Estimated by a model fitted to DFT

With ML-estimated r2SCAN+rVV10, we obtain for YSe(100) on LaMg₂(110) a work of separation per unit area of 1.08 J/m^2.

With ML-estimated r2SCAN+rVV10, we obtain for C2/m CuAl(001) on P-3m1 SrMg2Sb2(0001) (remark: this method failed a lab check: work of separation) a work of separation per unit area of 1.52 J/m^2.

With ML-estimated r2SCAN+rVV10, we obtain for YB₄(001) on LiC(011) (remark: this method failed a lab check: work of separation) a work of separation per unit area of 2.35 J/m^2.

Calculations on Pm-3m Cu3Au(111) on P21/c Co2Al9(001) with ML-estimated r2SCAN+rVV10 yield a work of separation per unit area of 2.9 J/m^2.